Estimates, from a fitted model

Each compound, then its ML-estimated energy gap [eV]
LaTaO2N0.7Cl0.3 1.75
Bi1.6Sb0.4YO4Cl 2.23
TiSmKS4 1.82
SnS0.9Te0.1 1.00
YWN3 2.02
Zn3Cd0.03Hg0.97S4 2.42
La2V0.97P0.03CoO6 0.35
Ge2Sb2C4Se 1.51
AgHgAsSe3 1.44
CuSbPbS1.7Se1.3 1.04
Tl2BiTe2S7 1.40
Bi2Se2O 0.64
CuC2N2 3.88
SnSr2Se2S2 2.19
ZrTeO 1.23
BiBeK (F-43m, no. 216) 0.49
Nd5As2O10Br (C2/m, no. 12) 3.56
Cs1.87K0.13AgBiBr6 2.14
TlCu3Sb2Br3 1.53
TlAl0.2Nd0.8Te2 0.94
Ba2As1.37Bi0.63Se5 (P2_1, no. 4) 1.23
ZrLi3Si3N2O9 5.64
Ba5V2ZnAs2O16 3.35
Co2ZnBa2Sb2S2 (I4/mmm, no. 139) 0.52
Mn3Cu0.02Co1.98O8 1.35
La3AlZnO7 5.11
Sr0.95Cd0.05HfSi2S7 (C2, no. 5) 2.88
Si0.85In0.15Bi2Te4 0.29
Al0.8Ga0.2Sb0.44As0.56 1.53
GeAg2Cr3S8 1.20
Bi3Ba2Se3Br7 1.78
Ga3.8In0.2GeSe7 (Pc, no. 7) 2.44